These calculated values have been blurred a little, so none is exact.

We report the approximate HSE06 Eb (neutral pair from neutral constituents, > 0 is attractive) for the H_i–N_O pair in cubic In2O3 as 2.89 eV.
Going by approximate HSE06, the Eb (neutral pair from neutral constituents, > 0 is attractive) for the Sc_Si–Al_Si pair in 4H-SiC (P6_3mc) should be about 0.36 eV.
Estimated Eb (neutral pair from neutral constituents, > 0 is attractive) for the N_C–As_C pair in diamond (C) (approximate HSE06): about 2.2 eV.
Turning to the Mg_Si–B_C pair in 4H-SiC (remark: B_C–Mg_Si can rearrange into a lower defect), the approximate HSE06 Eb (neutral pair from neutral constituents, > 0 is attractive) amounts to 1.59 eV.
